Estimated by a model fitted to DFT

* Ti-terminated 211 MAX-type Ti2AlN(0001)–Pb(001) interface: ML-estimated r2SCAN+rVV10 (remark: this method has passed no lab check, and failed one on pairs that react) reversible work per unit area to separate the interface into two free surfaces 2.64 J m⁻²
* Pm-3n Nb3Au(100) deposited on P4/nmm Bi2OS2(001): ML-estimated r2SCAN+rVV10 (remark: this method failed a lab check: work of separation) work per unit area to separate the interface into two free surfaces 2.66 J m⁻²